| Formula | Symmetry | System | Theory | Remark | Result |
|---|---|---|---|---|---|
| Cd3Fe9Ga9Ru3Y2 | Immm | - | ML-DFT-r2SCAN | - | formation energy -0.21 eV atom⁻¹ |
| BaF6Si | F-43m | - | ML-DFT-r2SCAN | - | static dielectric constant 5.85 |
| CuNbO3 | R-3 | Pt substituting for Nb (PtNb) | ML-r2SCAN with HSE06 band edges | further charges may be stable | transition level ε(0/1-) measured from the VBM 0.65 eV |
| amorphous Mg57Si43 oxide | - | - | ML-r2SCAN with HSE06's shift | a learned potential made the glass; this method failed a lab check | predicted optical gap E_opt from Tauc extrapolation 5.65 eV |
| interface of AlSb with AlSb0.875As0.125 grown on InP(001) | - | - | ML-HSE06 + spin-orbit coupling | this method failed a lab check | CBM of AlAs0.125Sb0.875 relative to AlSb 0.01 eV |
| amorphous Ge44In5Ga38Te13 | - | - | ML-r2SCAN+rVV10 | a learned potential made the glass | per-atom formation energy 0.05 eV atom⁻¹ |
| O10Sc3Sr4 | Cm | - | ML-DFT-r2SCAN | - | formation energy -3.10 eV atom⁻¹ |
| O4SnTa | C2/c | - | ML-DFT-HSE06 | - | clamped-ion dielectric permittivity ε(∞) 5.05 |
| interface between α-FeSi2 and AlP(001) | - | - | ML-DFT-r2SCAN | - | interfacial energy 1.71 J/m² |
| Hf2CoAl3 | P63/mmc | - | ML-DFT-r2SCAN | - | intraband plasma frequency 2.69 eV |
| Te(10-10)/Bi2Te2Se(0001) | - | - | ML-r2SCAN+rVV10 with HSE06 band edges | - | VBM of Te relative to Bi2Te2Se 0.68 eV |
| Ag4Ni2Ga3Fe3O12 | C2/m | - | ML-DFT-HSE06 | - | predicted band-gap energy 0.47 eV |
| Mo3TcV4 | Pmmm | - | ML-DFT-r2SCAN | - | bulk modulus K 243 GPa |
| Ga(010) on In2O3(01−12) (corundum structure) | - | - | ML-r2SCAN+rVV10 with HSE06 band edges | - | Schottky barrier height for electrons -0.43 eV |
| amorphous Ge21Se55S24 | - | - | ML-r2SCAN with HSE06's shift | a learned potential made the glass; this method failed a lab check | predicted optical gap E_opt from Tauc extrapolation 1.91 eV |
| Ba18Hf15V5 | Imm2 | - | ML-DFT-r2SCAN | - | predicted band-gap energy 0.00 eV |